# Properties predicted by machine learning for known or invented materials

With ML-r2SCAN + SOC, we obtain for Ca3(C4O4)2(OCu)2 (C2/m) a conduction-band spin-splitting constant α of 0.0000 eV Å.

Calculations on RbAg3SeS (No. 186) with ML-r2SCAN + SOC yield a conduction-band spin-splitting constant α of 0.0944 eV Å.